Estimated by a model fitted to DFT

| formula | method | remark | work of separation [J/m²] |
|---|---|---|---|
| Hf3Te2(001) (I4/mmm) deposited on CaF2(110) (Fm-3m) | ML-r²SCAN+rVV10 | this method failed a lab check: work of separation | 0.29 |